Surrogate-model predictions

- CdTe, S_i^-2, zinc-blende: ML-estimated HSE06 kinetic barrier to long-range diffusion 1.05 eV
- ZrO2 (P42/nmc), Cr interstitial in charge state +4, tetragonal: estimated r2SCAN migration barrier 2.27 eV
- monoclinic HfO2, interstitially diffusing S in the 0 charge state: ML-estimated HSE06 kinetic barrier to long-range diffusion 1.77 eV
- Ge (Fd-3m), diffusing Ru interstitials in charge state +1, diamond-cubic: ML-estimated HSE06 diffusion barrier 0.6 eV
- wurtzite GaN, Ba on Ga moving with a neighbouring V_Ga in the -4 charge state: surrogate HSE06 migration barrier 2.71 eV
- rhombohedral YOF, Y-site Cd with an adjacent Y vacancy, q = -4: estimated r2SCAN migration energy 2.75 eV
- zinc-blende ZnTe, Cr(i) [+2]: estimated HSE06 diffusion barrier 0.78 eV
- Ir (Fm-3m), B on interstitial sites, fcc: ML-predicted r2SCAN kinetic barrier to long-range diffusion 1.38 eV
- bixbyite In2O3, Fe in interstitial configuration in charge state +4: estimated HSE06 migration barrier 1.18 eV
- Ag, substitutional Pd on the Ag sublattice diffusing with a Ag vacancy, fcc: ML-predicted r2SCAN migration barrier 0.74 eV
- SnO2, mobile interstitial C carrying total charge +2, rutile: ML-predicted r2SCAN long-range migration barrier 1.26 eV
- SnO (P4/nmm), La migration by the interstitial mechanism, tetragonal, charge +3: ML-estimated HSE06 long-range migration barrier 1.18 eV
- TiO2 (P42/mnm), Si_i in charge state +2, rutile: ML-r2SCAN migration enthalpy 0.99 eV
- ZnSe (F-43m), As migration by the interstitial mechanism, zinc-blende, charge +1: ML-predicted HSE06 migration barrier 0.56 eV
- zinc-blende GaSb, B_Ga + V_Ga complex with charge -2: ML-predicted r2SCAN migration barrier 2.1 eV
- ZrSiO4, Ta(i) [+2], zircon-type: estimated r2SCAN energy barrier for diffusion (excluding formation) 0.52 eV